Estimated by a model fitted to DFT

Task: estimate the surrogate r2SCAN+rVV10 result for a P4/mmm PdHg (110)/I4/mcm TiSb<sub>2</sub> (110) junction.
Answer: work of separation W<sub>sep</sub> 1.78 J m-2

Q: What does surrogate r2SCAN+rVV10 give for a P4/nmm SrHBr (001)/P-3m1 Ge<sub>2</sub>Sb<sub>2</sub>Te<sub>5</sub> (0001) junction?
A: The work of separation W<sub>sep</sub> is 0.2 J m-2.